ML-r2SCAN+rVV10 predicts that monolayer MoSi2N4 on Ag(100) has a rigid work of separation of 0.43 J m⁻².
ML-r2SCAN+rVV10 predicts that amorphous As$_{30}$Ge$_{21}$Sb$_{4}$Te$_{45}$ (remark: a learned potential made the glass) has a Young's modulus of 23.4 GPa.